Rough figures, taken from calculations and perturbed at random

Yttrium in place of one zirconium atom beside yttrium replacing a hafnium atom in Hf0.5Zr0.5O2 in hafnia's polar orthorhombic form, with Hf and Zr in alternate (001) planes was studied in approximate HSE06 (remark: the host may rearrange around Y_Hf–Y_Zr(+1)), where its +1/0 charge-state transition energy above the VBM equals 0.56 eV. Within approximate HSE06, a nearest-neighbor pair of N at an O site and substitutional Ga on the Zr sublattice in monoclinic ZrO2 is found to have a complex binding energy, Ga_Zr(-1) + N_O(+5) → Ga_Zr–N_O(+4) of 2.8 eV. Within approximate HSE06, the first-neighbour pair formed by the C_N substitutional defect and C at a site normally held by N in β-Si3N4 (P63/m) is found to have a charge transition level (0/-2) below the conduction band minimum of 2.75 eV. A Zr_Hf substitution next to a Hf vacancy in monoclinic HfO2 was studied in approximate HSE06 (remark: the host may rearrange around Zr_Hf–v_Hf(-1); Zr_Hf–v_Hf(-4) may not be converged), where its transition level above valence band (-1/-4) equals 1.84 eV. Within approximate HSE06, an extra Be atom between lattice sites with P occupying one N site as its nearest neighbour in wurtzite GaN (remark: the host may rearrange around P_N–Be_i(0)) is found to have a ε(+2/0) referenced to the valence band edge of 3.51 eV. A nitrogen atom occupying a silicon site next to selenium in place of one silicon atom in diamond cubic Si (Fd-3m) was studied in approximate HSE06, where its binding energy (positive if they attract) (between neutral defects) equals 2.65 eV. Within approximate HSE06, a complex of a Ge_Si substitution and a phosphorus atom occupying a carbon site in 4H-SiC is found to have an equilibrium binding energy at the valence band's top of -0.11 eV. Within approximate r2SCAN, migration of interstitial Mn in ZnSe (F-43m) (zinc-blende, charge +1, unpaired electrons: 4) is found to have a migration energy (in all three dimensions) of 0 eV. Within approximate HSE06, the V_In-V_P pair in zinc-blende InP (remark: v_In(0) can rearrange into a lower defect; the host may rearrange around v_In(0); v_In can rearrange into a lower defect) is found to have a neutral binding energy of 3.05 eV. Within approximate HSE06, a V_O vacancy beside a F atom occupying an O site in zircon (ZrSiO4) is found to have a ε(-1/-2) measured down from the conduction band edge of 0.81 eV. A complex of one H atom in an interstitial position and substitutional Zn on the Al site at nearest-neighbour separation in α-Al2O3 was studied in approximate HSE06, where its E_B (neutral) equals 5.78 eV. The nearest-neighbour configuration of the Ca_Al substitutional defect and Li substituting for Al in wurtzite AlN (P63mc) was studied in approximate HSE06, where its E(-2/-3) − E_VBM equals 2.87 eV. Within approximate HSE06, As substituting for C in the first coordination shell of the Be-on-C substitution in diamond (C) is found to have a transition level above valence band (+1/0) of 1.78 eV. The Al_Zn-Li_Zn complex in InGaZnO4 (P2/m) (an ordered alloy) was studied in approximate HSE06, where its pair binding energy at total charge 0 equals 0.37 eV. Within approximate r2SCAN, interstitial He diffusion in In2O3 (Ia-3) (bixbyite, charge 0) is found to have a kinetic barrier to long-range diffusion (in all three dimensions) of 1.14 eV. Within approximate r2SCAN, substitutional Mn on the Ir sublattice diffusing with a Ir vacancy in fcc Ir is found to have an energy barrier for diffusion (excluding formation) (in all three dimensions) of 2.68 eV.